Estimates, from a fitted model

ML-estimated in-plane lattice constant [angstroms]:
P4/nmm NdNbGe | 4.119
P6̄2m Ga₂Hf₆Os | 7.57
P6₃/mmc Ca₀.₅₈In₀.₁₂Sn₀.₂₈₂Au₀.₀₁₈ | 8.28
I4/mmm In₈Mn₄Y | 8.49
Fd3̄m Li₂MgSe₈Sn₃ | 11.15
F-43m YbLiGeBr | 4.773
I4̄ Zn₀.₀₈Mg₀.₉₂Cu₂SnS₄ | 5.535
P4/mbm Co₂InY₂ | 7.29
Pm3̄m Na₃SBr₀.₁₉I₀.₈₁ | 5.312
I4/mmm Y2Ti3ZnO10 | 5.859
P6/mmm Gd₀.₉V₀.₁B₂ | 4.301
I4/mcm Co₉Ge₄Sm | 7.19
I4/mmm SrCo1.7Fe0.3As2 | 3.975
P4̄2₁m CoLi₂O₇V₂ | 7.74
P6₃/mcm Ba₅Sb₃ | 9.89
I4₁/amd Ca₄Ga₂N | 5.043
Im3̄m Co₀.₆Pt₀.₄ | 3.264
Fd3̄m CeIn | 4.953
P-421m Eu2Be2SiO7 | 8.25
I4̄2m Cu₂Zn₀.₁₇Fe₀.₈₃SnS₄ | 5.512
Pm3̄m Ca₃F₃P | 4.696
P6₃/mcm La₃PdTe₅ | 8.91
P6̄ AgF₄Ho | 5.911
F-43m ErBiTe | 4.651